Estimates for ideal, clean interfaces

1. P63/mmc ZrNi3(0001) on C2/m NbAs2(10-1): ML-predicted r2SCAN+rVV10 work of separation (WoS) 2.63 J/m2